1. ordered Cs0.0625Na0.4375Li0.5Te2.625S0.375 (Pc): ML-r2SCAN+rVV10 m_e* 0.57 m0
2. Hg0.1875Cd0.8125Te/Al0.8125Ga0.1875As0.125Sb0.875 on InAs(001): ML-HSE06+SOC (remark: this method failed a lab check) valence band offset (first layer relative to the second layer) -0.03 eV
3. Mg2IrGa intermetallic (P63/mmc): ML-r²SCAN E_f -0.47 eV/atom
4. SrNbCrCdO6 (C2/m): ML-r2SCAN+U hole mass 5.3 m0